Approximate values from a learned model for known or invented materials (not simulated directly).

Cu3SnPd4Au4 (I4/m) was studied in ML-r2SCAN, where its ρλ equals 13 ×10⁻¹⁶ Ω m². Within ML-r2SCAN, GdFeB2 (Amm2) is found to have a ρλ of 31 ×10⁻¹⁶ Ω m².